Rough figures, taken from calculations and perturbed at random

compound	symmetry	system	method	remark	result
monoclinic HfO2	-	substitutional Ca impurity at the Hf site complexed with a F interstitial defect	approximate DFT-HSE06	Ca_Hf–F_i(-1) can rearrange into a lower defect; the host may rearrange around Ca_Hf–F_i(-1); Ca_Hf–F_i can rearrange into a lower defect; the host may rearrange around Ca_Hf(0); F_i(+1) can rearrange into a lower defect; F_i can rearrange into a lower defect	binding energy (positive if they attract) (Fermi level at the host's own trapped hole's level) 0.3 eV
C-type Y2O3	-	substitutional N impurity at the O site complexed with a H interstitial defect	approximate DFT-HSE06	-	binding energy (positive if they attract) (N_O(+3) + H_i(+1) → N_O–H_i(+4)) -1.18 eV
4H-SiC	P6_3mc	substitutional P impurity at the Si site complexed with the C vacancy	approximate DFT-HSE06	-	binding energy (positive if they attract) (between neutral defects) 2.14 eV
monoclinic ZrO2	-	substitutional Sc impurity at the Zr site complexed with a substitutional Y impurity at the Zr site	approximate DFT-HSE06	-	binding energy (positive if they attract) (Fermi level at the conduction band's bottom) 0.54 eV
h-BN	P6_3/mmc	substitutional O impurity at the N site complexed with a substitutional O impurity at the N site	approximate DFT-HSE06	-	binding energy (positive if they attract) (between neutral defects) 2.61 eV
GaN	-	substitutional Fe impurity at the Ga site complexed with a substitutional O impurity at the N site	approximate DFT-HSE06	-	binding energy (positive if they attract) (Fermi level at the conduction band's bottom) 1 eV
Si	-	As at a substitutional site complexed with Te at a substitutional site	approximate DFT-HSE06	-	binding energy (positive if they attract) (As_Si(+1) + Te_Si(0) → As_Si–Te_Si(+1)) 0.79 eV